Estimates, from a fitted model

Table. ML-estimated band gap [eV].
Li0.5Zn0.2Ge1.5Ga0.8N3 (Cmc21) 3.46
Li3Sb0.97Er0.03S3 (No. 33) 2.63
Zr2SbN3 1.33
Mn2Sb4Te3S17 1.50
KSbO2 (P1) 2.80
AgSm3K3Sb3Se14 1.30
EuBiGeMo2O11 2.91
Li2CdGe0.97Sn0.03Se4 2.17
Eu0.937Sr0.063O (No. 225) 1.17
Al1.55Sb0.45Te0.3 1.01
NaFeBi2O5 2.02
FeBa3S4 1.66
Al2GeSe4 2.19
Ga2Ag2Se6Si 2.33
K3Bi3Se7Zn 1.10
K2Pd0.9Rh0.1C2 2.45
MgSb2Se6 1.07
EuBiTe2O9 3.06
PSbS2Cl6 2.76
K0.5Rb0.5SmO2 5.02
Pt2SnS6 1.30
Bi2Se0.9S2.1 0.62
Si0.25Ge0.75O2 5.74
Hg0.8Mg0.2S 1.30